Task: estimate the ML-r²SCAN+rVV10 result for Ba3LaSe4 (121) (P2/c, #13).
Answer: work function 1.95 eV